Surrogate-model predictions

estimated HSE06 predicts that the W_Zr-Cu_i complex in monoclinic ZrO2 (space group P21/c) has a complex binding energy, W_Zr(0) + Cu_i(-1) → W_Zr–Cu_i(-1) of 0.62 eV.
surrogate HSE06 predicts that a complex of Ti on the Hf site and a Be_i interstitial in monoclinic HfO2 has a binding energy (positive if they attract) (Ti_Hf(0) + Be_i(+2) → Ti_Hf–Be_i(+2)) of 0.41 eV.